Surrogate-model predictions

Formula; Space group; System; Method; Binding energy (positive if they attract) (As_Al(+1) + S_As(+1) → As_Al–S_As(+2)) [eV]
zinc-blende AlAs; F-43m; substitutional arsenic on the aluminum sublattice next to substitutional sulfur on the arsenic sublattice; ML-estimated HSE06; -0.26